Machine-learning estimates, not calculations

According to ML-estimated HSE06, a complex of interstitial Mn and one Mg atom in place of a host Hf atom at nearest-neighbour separation in monoclinic HfO2 has a binding energy in the neutral charge state of 5.5 eV.

According to ML-estimated HSE06, Ge replacing a Si atom paired with a Sb atom occupying a C site in 4H-SiC in P63mc (remark: shallow levels aren't counted) has a +2/+1 thermodynamic level (from VBM) of 0 eV.